Estimates for ideal, clean interfaces

Y(0001) on ZrO2(110) (polar orthorhombic hafnia structure)
functional: estimated r2SCAN+rVV10
remark: this method failed a lab check: a work of adhesion's change between two substrates
work of separation W_sep: 2.4 J m-2

HfSi (210) (Pnma) grown on RbHgF3 (100) (Pm-3m)
functional: estimated r2SCAN+rVV10
remark: this method failed a lab check: work of separation
work of separation W_sep: 2.9 J m-2

TaRuSb (110) (F-43m) grown on BP (100) (F-43m)
functional: estimated r2SCAN+rVV10
work of separation W_sep: 3.4 J m-2

P63/mmc TaS2(0001) on Fm-3m RbF(100)
functional: estimated r2SCAN+rVV10
remark: this method failed a lab check: work of separation
work of separation W_sep: 0.3 J m-2

Fm-3m Fe3Si(110) on Fd-3m MgAl2O4(110)
functional: estimated r2SCAN+rVV10
remark: this method failed a lab check: work of separation
work of separation W_sep: 1.6 J m-2

Ti (0001) (P63/mmc) grown on Ta2AlC (0001) (P63/mmc)
functional: estimated r2SCAN+rVV10
work of separation W_sep: 5.2 J m-2

P21/c SrNb2O6(011) on R-3 SbI3(0001)
functional: estimated r2SCAN+rVV10
work of separation W_sep: 0.3 J m-2

Cr (100) (Im-3m) grown on RuB2 (001) (Pmmn)
functional: estimated r2SCAN+rVV10
work of separation W_sep: 4.5 J m-2